Compound  Symmetry  Method  Result
Li2TiS3  Fddd  ML-r²SCAN  hole mass 0.61 m_e
trigonal MgIrF<sub>6</sub>  P312, #149  ML-r²SCAN  hole mass 17.8 m_e
orthorhombic MgNi<sub>2</sub>O<sub>3</sub>  Immm, #71  ML-r2SCAN+U  hole mass 1.64 m_e
orthorhombic SrCaSn<sub>2</sub>O<sub>6</sub>  Cmmm, #65  ML-r²SCAN  hole mass 2.08 m_e
monoclinic K<sub>6</sub>AuBr<sub>5</sub>  C2/m, #12  ML-r2SCAN+rVV10  hole mass 9.2 m_e
tetragonal Sr<sub>6</sub>As<sub>3</sub>PdRh<sub>3</sub>O<sub>20</sub>  I4/m, #87  ML-r²SCAN  hole mass 4.0 m_e
monoclinic NaLi<sub>3</sub>Hf<sub>2</sub>F<sub>12</sub>  P2<sub>1</sub>, #4  ML-r²SCAN  hole mass 25.1 m_e
triclinic C<sub>15</sub>H<sub>16</sub>FAsO<sub>2</sub>Se  P-1, #2  ML-r2SCAN+rVV10  hole mass 9.4 m_e
trigonal Sr<sub>4</sub>Ca<sub>2</sub>Mg<sub>3</sub>Ge<sub>3</sub>O<sub>12</sub>  P3m1, #156  ML-r²SCAN  hole mass 1.39 m_e
triclinic Rb<sub>4</sub>Re<sub>2</sub>O<sub>9</sub>  P1, #1  ML-r²SCAN  hole mass 35 m_e
Mg2Te2O7  P-1  ML-r2SCAN, averaged at 300 K, over all directions  mean hole mass 4.7 mₑ
orthorhombic KY<sub>2</sub>FeCuAuS<sub>6</sub>  Cmcm, #63  ML-r²SCAN  hole mass 2.42 m_e